Estimated by a model fitted to DFT

## HfO2 (Pca21), Mg-on-Hf substitution with Lu at a site normally held by Hf as its nearest neighbour
ML-predicted HSE06 results
neutral binding energy: 1.04 eV

## wurtzite AlN, Be at an Al site next to an In_Al substitution
ML-predicted HSE06 results
remark: shallow levels aren't counted
distance of the 0/-1 level below the conduction band: 4.57 eV

## zinc-blende GaAs, tungsten atom occupying a gallium site beside germanium replacing a gallium atom
surrogate HSE06 results
binding energy of the pair in charge state +1: 0.03 eV

## β-Ga2O3, extra Mn atom between lattice sites as a nearest neighbour of N at a site normally held by O
estimated HSE06 results
fixed-charge binding energy for N_O(-1) + Mn_i(+1) → N_O–Mn_i(0): 0.89 eV

## β-Si3N4, Ba on Si's site next to Li on Si's site
ML-estimated HSE06 results
association energy for Ba_Si(0) + Li_Si(0) → Ba_Si–Li_Si(0): 3.22 eV

## 4H-SiC, Cl_Si substitutional defect in the first coordination shell of Zn on the C sublattice
surrogate HSE06 results
remark: shallow levels aren't counted
E_C − ε(0/-1): 0.93 eV

## zinc-blende ZnSe, mobile interstitial As, q = -1
ML-r2SCAN results
migration barrier: 0.65 eV

## InGaZnO4 (P2/m), nearest-neighbor pair of phosphorus substituting for gallium and a Mg_Zn substitution, an ordered alloy
surrogate HSE06 results
remark: shallow levels aren't counted
depth of the +2/0 level below the CBM: 0.09 eV

## cubic diamond (C), complex of a carbon vacancy and interstitial vanadium
ML-HSE06 results
remark: shallow levels aren't counted
transition level ε(0/-) measured down from the CBM: 1.88 eV

## ZnTe (F-43m), sulfur migration by the vacancy mechanism, zinc-blende, on Te's site, paired with a vacancy of Te, charge 0
ML-predicted HSE06 results
migration barrier: 2.02 eV

## tungstenite (WS2) (P63/mmc), Cu-on-W substitution adjacent to the Cl-on-S substitution
ML-predicted HSE06 results
remark: shallow levels aren't counted
(-1/-2) level measured from the valence band maximum: 1 eV

## sinoite (Si2N2O), Mg_Si-S_N pair
surrogate HSE06 results
remark: shallow levels aren't counted
transition level above valence band (0/-1): 1.51 eV

## CuAu-I ordered InGaAs2, extra N atom between lattice sites paired with Na on the Ga sublattice at nearest-neighbour distance, an ordered alloy
ML-estimated HSE06 results
charge-conserving binding energy for Na_Ga(-1) + N_i(+1) → Na_Ga–N_i(0): 1.05 eV

## monoclinic ZrO2 (P21/c), Ta_Zr-Ti_Zr complex
surrogate HSE06 results
complex binding energy with E_F at the conduction band's bottom: 0.06 eV

## bulk 2H-WSe2, nearest-neighbor pair of the W vacancy and Ag on the W site
ML-estimated HSE06 results
fixed-charge binding energy (q = -3): 0.97 eV

## wurtzite ZnO (P63mc), F on O's site next to N on O's site
ML-predicted HSE06 results
binding energy with pair and constituents neutral: 1.72 eV

## HfSiO4 (I41/amd), Fe on Hf's site next to Y on Hf's site
estimated HSE06 results
binding energy for E_F pinned at mid-gap: -0.25 eV

## anatase (TiO2), F on O's site next to Mg on Ti's site
estimated HSE06 results
remark: shallow levels aren't counted
+2/+1 thermodynamic level (from VBM): 0.67 eV

## diamond cubic Si, N in place of one Si atom paired with an extra, interstitial Si atom
ML-predicted HSE06 results
energy lowering upon pairing, N_Si(0) + Si_i(+1) → N_Si–Si_i(+1): 3.59 eV

## litharge-type SnO, Lu_Sn-V_Sn pair
ML-estimated HSE06 results
remark: shallow levels aren't counted
transition level for -1/-2 relative to the VBM: 0.25 eV

## MgO (Fm-3m), Ga_O substitution paired with S substituting for O
ML-estimated HSE06 results
binding energy (positive if they attract) (Ga_O(+1) + S_O(0) → Ga_O–S_O(+1)): 0.98 eV

## zinc-blende AlAs (F-43m), nearest-neighbor pair of a P atom occupying an As site and Fe replacing an Al atom
surrogate HSE06 results
association energy for Fe_Al(0) + P_As(0) → Fe_Al–P_As(0): 0.21 eV

## antiferrodistortive SrTiO3, 1NN complex of substitutional C on the O site with a single Si atom replacing Ti
estimated HSE06 results
binding energy of the pair in charge state 0: 0.45 eV

## bixbyite In2O3, complex of magnesium substituting for indium and a lithium interstitial
estimated HSE06 results
pair binding energy at total charge 0: 0.64 eV